Estimates for ideal, clean interfaces

1. Ba(110)/NaF(110) (rock salt structure) interface: ML-predicted r2SCAN+rVV10 (remark: this method failed a lab check: a work of adhesion's change between two substrates) work of separation W_sep 0.5 J m-2
2. cubic LuPd(111) on a rock-salt PaAs(100) substrate: ML-predicted r2SCAN+rVV10 work of separation W_sep 2.2 J m-2